Rough figures, taken from calculations and perturbed at random

compound & space group & system & functional & result \\
\hline
monoclinic HfO2 & P21/c & nearest-neighbor pair of interstitial O and a Zr atom occupying a Hf site & approximate HSE06 & binding energy of the 0 complex 0.07 eV \\
diamond cubic Si & Fd-3m & Ge on Si's site next to Te on Si's site & approximate HSE06 & pair binding energy at total charge +1 0.53 eV \\
zinc-blende GaAs & F-43m & beryllium atom occupying a gallium site paired with a lithium atom at an interstitial site & approximate HSE06 & reaction energy gain for Be_Ga(-1) + Li_i(+1) → Be_Ga–Li_i(0) -0.08 eV \\
wurtzite AlN & - & extra H atom between lattice sites and the Y-on-Al substitution side by side & approximate HSE06 & binding energy of the complex formed via Y_Al(0) + H_i(+1) → Y_Al–H_i(+1) 1.2 eV \\